Lab notebook, p. 12: V0.16Nb3.84N4.6O0.48, ML-estimated melting temperature = 2400 kelvin
Lab notebook, p. 12: NiRb2Te2, ML-estimated volume per atom = 34.1 Å³
Lab notebook, p. 12: AgGa0.2In0.8Te2, ML-estimated band-gap energy = 1.10 electron volts
Lab notebook, p. 12: SnPb0.7Ba0.3S2, ML-estimated band-gap energy = 1.29 electron volts
Lab notebook, p. 12: ZnBiAgS3, ML-estimated band-gap energy = 1.37 electron volts
Lab notebook, p. 12: Gd3HoNa6O9, ML-estimated dielectric constant = 24.2
Lab notebook, p. 12: K2Li3SiP3, ML-estimated band-gap energy = 2.50 electron volts
Lab notebook, p. 12: Al5Pd0.03C3N0.97, ML-estimated dielectric constant = 18.0
Lab notebook, p. 12: KSmGe0.8Si0.2Se4, ML-estimated band-gap energy = 2.31 electron volts
Lab notebook, p. 12: P0.9V0.1O2, ML-estimated band-gap energy = 3.16 electron volts
Lab notebook, p. 12: EuGa3Cr, ML-estimated lattice thermal conductivity κ_L = 4.2 W/m·K
Lab notebook, p. 12: Mg0.3Co0.7B2, ML-estimated linear thermal expansion coefficient = 10 10⁻⁶/K